About these data: all values are estimated by a machine-learned model of the named method and are neither calculated nor measured. Some random noise has been added.

ML-HSE | a pair made of substitutional In on the Ti site and a vanadium interstitial defect in tetragonal strontium titanium oxide (I4/mcm, no. 140) | binding energy (positive if they attract) (between neutral defects) | 3.65 eV
We report the ML-HSE binding energy Eb (neutral pair from neutral constituents, energy released on pairing) for Zn on Si's site next to interstitial F in α-quartz SiO2 (P3221) as 2.0 eV.
Entry for the H(i)–Te(N) pair in wurtzite AlN (P63mc): ML-HSE binding energy (positive if they attract) (between neutral defects) = about 0.6 eV.
The ML-HSE number for the binding energy of the complex for neutral defects (> 0 is attractive) of the complex formed by a Re substitutional on Ga and an In substitutional on Ga in GaAs is 0.4 eV.
Result for the As-N pair (As_{Ga}–N_{i}) in Ga1 P1, ML-HSE level, association energy for neutral pair from neutral constituents (> 0 is attractive): about 2.21 eV.
The value we adopt for the ML-HSE binding energy (positive if they attract) (between neutral defects) of Br on Te's site next to interstitial Mo in zinc-blende CdTe (F-43m) is 0.44 eV.
The ML-HSE prediction for the complex binding energy for neutral pair from neutral constituents (positive if bound) of a pair made of a Zn dopant on a Ti site and an interstitial Ta atom in anatase TiO2 (I4_1/amd) is 4.7 eV.
The entry for the gold adatom next to the nitrogen adatom in 1L MoSe₂ records the ML-HSE neutral-pair binding energy as about 0.2 eV.
ML-HSE association energy (neutral defects, > 0 is attractive) for the F<sub>C</sub>–Fe<sub>i</sub> complex in 3C-SiC (F-43m, No. 216): 3.6 eV.
